Estimates from a network trained on simulations for possibly hypothetical materials.

At the ML-DFT-r2SCAN level, an amorphous SiO2/HfO2 stack with an oxide layer whose cations are 50% tantalum and 50% thulium (remark: a learned potential made the glass; this method failed a lab check; the HfO2 is largely crystalline) shows a threshold shift of -0.083 V. According to ML-r2SCAN+rVV10, amorphous In62Si26Ga12 oxide (remark: a learned potential made the glass) has a Young's modulus of 96 GPa.